ML-r2SCAN gives Y4O4Se3 (space group Amm2) (temperature: 300 K) an isotopically pure lattice thermal conductivity of 5.4 W/(m K).